Machine-learning estimates, not calculations

{"formula": "Pnma IrGe(001) deposited on P63/mmc Ta2AlC(0001)", "xc": "ML-estimated r2SCAN+rVV10", "interface separation energy [J/m^2]": 4.46}
{"formula": "Pm-3m HfRu(111) on Fd-3m Si(111)", "xc": "ML-estimated r2SCAN+rVV10", "remark": "this method failed a lab check: work of separation", "interface separation energy [J/m^2]": 4.21}
{"formula": "Fm-3m Pd(111) deposited on Ibam Ba2ZnAs2(110)", "xc": "ML-estimated r2SCAN+rVV10", "remark": "this method failed a lab check: work of separation", "interface separation energy [J/m^2]": 1.59}
{"formula": "Pnma NdRhO3(100) deposited on R3c BiFeO3(11-20)", "xc": "ML-estimated r2SCAN+rVV10", "interface separation energy [J/m^2]": 2.99}
{"formula": "Im-3m Cr(111) on Cmcm ZrSi(010)", "xc": "ML-estimated r2SCAN+rVV10", "interface separation energy [J/m^2]": 3.08}
{"formula": "P42/n Zr3Ge(100) deposited on F-43m ZnSe(100)", "xc": "ML-estimated r2SCAN+rVV10", "remark": "this method failed a lab check: work of separation", "interface separation energy [J/m^2]": 2.57}
{"formula": "Im-3m V(110) on P63/mmc Li3P(10-10)", "xc": "ML-estimated r2SCAN+rVV10", "remark": "this method failed a lab check: work of separation", "interface separation energy [J/m^2]": 1.43}
{"formula": "Fm-3m AcH2(110) on P63/mmc TaS2(0001)", "xc": "ML-estimated r2SCAN+rVV10", "interface separation energy [J/m^2]": 2.03}
{"formula": "Cu(111) on a CdF2(110) substrate", "xc": "ML-estimated r2SCAN+rVV10", "remark": "this method failed a lab check: a work of adhesion's change between two substrates", "work of interfacial separation per unit area [J/m^2]": 1.05}
{"formula": "P-4m2 Si3Ge(112) [diamond structure (110)] deposited on Pnma LaRhO3(100)", "xc": "ML-estimated r2SCAN+rVV10", "interface separation energy [J/m^2]": 3.34}
{"formula": "Cmcm CaSO4(010) deposited on Pnnm OsSb2(101)", "xc": "ML-estimated r2SCAN+rVV10", "interface separation energy [J/m^2]": 0.36}
{"formula": "P-421m BaSe3(100) on Fm-3m Mg2Sn(111)", "xc": "ML-estimated r2SCAN+rVV10", "interface separation energy [J/m^2]": 1.21}
{"formula": "Pnma IrGe(001) on I4/mmm Ba2SnO4(001)", "xc": "ML-estimated r2SCAN+rVV10", "remark": "this method failed a lab check: work of separation", "interface separation energy [J/m^2]": 0.92}
{"formula": "Pm-3m FeRh(110) on Fmmm Cs2P3(111)", "xc": "ML-estimated r2SCAN+rVV10", "remark": "this method failed a lab check: work of separation", "interface separation energy [J/m^2]": 1.13}
{"formula": "P63/mmc Ti2AlC(0001) deposited on Fm-3m SrO(100)", "xc": "ML-estimated r2SCAN+rVV10", "remark": "this method failed a lab check: work of separation", "interface separation energy [J/m^2]": 0.85}
{"formula": "P4/mmm NbIr(100) on Fm-3m NiSi2(111)", "xc": "ML-estimated r2SCAN+rVV10", "interface separation energy [J/m^2]": 3.98}
{"formula": "P63/mmc Zr3Al3C5(0001) on I4/m Nb5Se4(110)", "xc": "ML-estimated r2SCAN+rVV10", "interface separation energy [J/m^2]": 1.42}
{"formula": "Pnma IrSi(011) deposited on R-3m KBiS2(11-20)", "xc": "ML-estimated r2SCAN+rVV10", "remark": "this method failed a lab check: work of separation", "interface separation energy [J/m^2]": 0.95}
{"formula": "P-3m1 Rb2PtC2(10-10) on R-3c CaCO3(10-14)", "xc": "ML-estimated r2SCAN+rVV10", "interface separation energy [J/m^2]": 0.28}
{"formula": "F-43m ErAuSn(110) on P3221 SiO2(10-11)", "xc": "ML-estimated r2SCAN+rVV10", "interface separation energy [J/m^2]": 2.7}
{"formula": "F-43m InSb(110) deposited on Pm-3m RbCaF3(110)", "xc": "ML-estimated r2SCAN+rVV10", "interface separation energy [J/m^2]": 0.67}
{"formula": "Fd-3m Pd13Te3(100) on Pm-3m ZrRu(100)", "xc": "ML-estimated r2SCAN+rVV10", "interface separation energy [J/m^2]": 5.06}
{"formula": "P42/nmc Nb4O5(201) deposited on Pm-3m CoAl(111)", "xc": "ML-estimated r2SCAN+rVV10", "interface separation energy [J/m^2]": 3.09}
{"formula": "I4/mmm Pa(110) deposited on Fd-3m Si(100)", "xc": "ML-estimated r2SCAN+rVV10", "remark": "this method failed a lab check: work of separation", "interface separation energy [J/m^2]": 3.24}